Estimates, from a fitted model

# ML-estimated formation enthalpy [eV/atom]; ML-estimated Vickers hardness [GPa]; ML-estimated thermal conductivity [W m⁻¹ K⁻¹]; ML-estimated Debye temperature [K]; ML-estimated rigidity modulus [GPa]
EuLi2 -0.03 0.38 13.6 176 6.2
In$_{1.93}$Sn$_{0.07}$O$_{3}$ -1.90 8 7.8 418 63
NbAl$_{1.76}$Cu$_{0.24}$ -0.42 7.9 15.1 492 92
Tm$_{2}$VO$_{2}$ -2.53 8 3.47 350 77
Br$_{17}$Cd$_{3}$K$_{3}$Si$_{2}$ -1.30 0.70 0.420 132 6.3
Yb0.6La0.4Ga -0.62 2.5 7.1 219 29.7
Rb$_{2}$MnBr$_{4}$ -1.73 0.36 0.86 142 7.5
YI$_{4}$Cl$_{3}$ -1.17 0.9 0.86 114 5.1
ClHOZn -1.42 1.5 2.13 271 15.5
V2P -0.80 11 19.5 570 109
KAl$_{2}$F$_{7}$ -3.77 3.7 4.68 529 45.3
BaLiZnH$_{5}$ -0.42 3.3 2.10 364 27.2
Ba$_{6}$O$_{22}$SrV$_{6}$ -2.99 3.6 1.71 311 25.8
InFe3O6 (C2/m) -1.73 9 7.8 517 68
K$_{2}$SnF$_{6}$ (Fm$\bar{3}$m, cubic) -2.97 1.0 2.55 247 12.9
AgSe -0.10 0.50 2.35 152 11.2